{"compound": "amorphous Si69B16Al9Ge6 oxide", "method": "ML-r2SCAN+rVV10", "remark": "a learned potential made the glass", "density [g/cc]": 2.28}
{"compound": "amorphous Se0.96Ag0.04", "method": "ML-r2SCAN+rVV10", "remark": "a learned potential made the glass", "density [g/cc]": 4.45}
{"compound": "amorphous Se0.46As0.23Si0.2Ge0.11", "method": "ML-r2SCAN+rVV10", "remark": "a learned potential made the glass", "density [g/cc]": 3.90}
{"compound": "amorphous Ti0.47Ta0.31Al0.22O2.04", "method": "ML-r2SCAN+rVV10", "remark": "a learned potential made the glass", "density [g/cc]": 5.28}
{"compound": "amorphous Zn0.38Se0.37Te0.25", "method": "ML-r2SCAN+rVV10", "remark": "a learned potential made the glass", "density [g/cc]": 5.07}
{"compound": "amorphous Se0.68Si0.19S0.13", "method": "ML-r2SCAN+rVV10", "remark": "a learned potential made the glass", "density [g/cc]": 3.44}
{"compound": "amorphous Hf31Al28Zr22Si19 oxynitride with 51% N", "method": "ML-r2SCAN+rVV10", "remark": "a learned potential made the glass", "density [g/cc]": 6.09}
{"compound": "amorphous Te60La33As7 oxide", "method": "ML-r2SCAN+rVV10", "remark": "a learned potential made the glass", "density [g/cc]": 5.56}
{"compound": "amorphous In0.72P0.14W0.14O1.85", "method": "ML-r2SCAN+rVV10", "remark": "a learned potential made the glass", "density [g/cc]": 6.31}
{"compound": "amorphous Te0.63Sb0.33Ti0.04", "method": "ML-r2SCAN+rVV10", "remark": "a learned potential made the glass", "density [g/cc]": 5.77}
{"compound": "amorphous Fe0.5Co0.37B0.13", "method": "ML-r2SCAN meta-GGA", "remark": "a learned potential made the glass", "density [g/cc]": 7.90}
{"compound": "amorphous S0.55Ag0.38La0.07", "method": "ML-r2SCAN+rVV10", "remark": "a learned potential made the glass", "density [g/cc]": 5.56}
{"compound": "amorphous Hf62Lu29Zn9 oxynitride with 50% N", "method": "ML-r2SCAN+rVV10", "remark": "a learned potential made the glass", "density [g/cc]": 9.70}
{"compound": "amorphous silicon aluminum oxynitride (Si0.71Al0.29O1.467N0.259)", "method": "ML-r2SCAN+rVV10", "remark": "a learned potential made the glass", "density [g/cc]": 2.56}
{"compound": "amorphous hafnium scandium zirconium oxynitride (Hf0.77Sc0.18Zr0.05O0.409N1.001)", "method": "ML-r2SCAN+rVV10", "remark": "a learned potential made the glass", "density [g/cc]": 8.98}
{"compound": "amorphous In73Ga20Si5Al2 oxide", "method": "ML-r2SCAN+rVV10", "remark": "a learned potential made the glass", "density [g/cc]": 6.32}
{"compound": "amorphous In0.57Zn0.35La0.08O1.33", "method": "ML-r2SCAN+rVV10", "remark": "a learned potential made the glass", "density [g/cc]": 6.47}
{"compound": "amorphous Si62Ba38 oxynitride with 58% N", "method": "ML-r2SCAN+rVV10", "remark": "a learned potential made the glass", "density [g/cc]": 4.14}
{"compound": "amorphous Mg61Si39 oxynitride with 15% N", "method": "ML-r2SCAN+rVV10", "remark": "a learned potential made the glass", "density [g/cc]": 2.89}
{"compound": "amorphous Nb0.79Ta0.21Ox", "method": "ML-r2SCAN+rVV10", "remark": "a learned potential made the glass", "density [g/cc]": 4.75}
{"compound": "amorphous silicon yttrium oxynitride (Si0.85Y0.15O0.365N1.04)", "method": "ML-r2SCAN+rVV10", "remark": "a learned potential made the glass", "density [g/cc]": 3.34}
{"compound": "amorphous Se0.4Ge0.36Sb0.24", "method": "ML-r2SCAN+rVV10", "remark": "a learned potential made the glass", "density [g/cc]": 5.14}
{"compound": "amorphous Ga61Si39 oxide", "method": "ML-r2SCAN+rVV10", "remark": "a learned potential made the glass", "density [g/cc]": 3.78}
{"compound": "amorphous Al0.68Y0.27Si0.05O1.53", "method": "ML-r2SCAN+rVV10", "remark": "a learned potential made the glass", "density [g/cc]": 3.73}
{"compound": "amorphous Co65Si18Nb8Ta9", "method": "ML-r2SCAN meta-GGA", "remark": "a learned potential made the glass", "density [g/cc]": 9.26}
{"compound": "amorphous gallium silicon oxynitride (Ga0.71Si0.29O1.279N0.244)", "method": "ML-r2SCAN+rVV10", "remark": "a learned potential made the glass", "density [g/cc]": 4.31}
{"compound": "amorphous aluminum silicon oxynitride (Al0.58Si0.42O1.537N0.116)", "method": "ML-r2SCAN+rVV10", "remark": "a learned potential made the glass", "density [g/cc]": 2.79}
{"compound": "amorphous Ni0.6P0.26Ir0.14", "method": "ML-r2SCAN meta-GGA", "remark": "a learned potential made the glass", "density [g/cc]": 9.98}
{"compound": "amorphous Fe67Zr16Ni13B4", "method": "ML-r2SCAN meta-GGA", "remark": "a learned potential made the glass", "density [g/cc]": 7.55}
{"compound": "amorphous W69Ir31", "method": "ML-r2SCAN meta-GGA", "remark": "a learned potential made the glass", "density [g/cc]": 16.65}
{"compound": "amorphous Na0.81Zn0.19O0.59", "method": "ML-r2SCAN+rVV10", "remark": "a learned potential made the glass", "density [g/cc]": 3.42}
{"compound": "amorphous Se0.52B0.28S0.2", "method": "ML-r2SCAN+rVV10", "remark": "a learned potential made the glass", "density [g/cc]": 3.23}